Within ML-DFT-r2SCAN, Pt3SiO8 (Pm) is found to have a shear modulus of 77 GPa.
Dy4HgSe2 (I4/mmm) was studied in ML-r²SCAN+rVV10, where its shear modulus equals 36.6 GPa.
Within ML-r²SCAN+U, KLi3Ga4Ni8O16 (P63) is found to have a shear modulus of 68 GPa.
Zn6Ga7Pt9 (I4/mmm) was studied in ML-DFT-r2SCAN, where its shear modulus equals 42.9 GPa.
Within ML-r²SCAN+U, La4Te3MoO12 (P-1) is found to have a shear modulus of 29.4 GPa.
Within ML-DFT-r2SCAN, Sc6Fe2Mo3WC12 (P-62m) is found to have a shear modulus of 135 GPa.
Within ML-DFT-r2SCAN, Mg2Si2SbP3 (C2) is found to have a shear modulus of 33.5 GPa.
Within ML-DFT-r2SCAN, Sr4Zr4O11 (P1) is found to have a shear modulus of 76 GPa.
Within ML-DFT-r2SCAN, Re2W2MnSi4 (C2/m) is found to have a shear modulus of 142 GPa.
HoSc (Pm-3m) was studied in ML-DFT-r2SCAN, where its shear modulus equals 28.7 GPa.
Within ML-DFT-r2SCAN, BaLiInGa2 (I-4m2) is found to have a shear modulus of 30.4 GPa.
ZnSr (Fd-3m) was studied in ML-DFT-r2SCAN, where its shear modulus equals 13.0 GPa.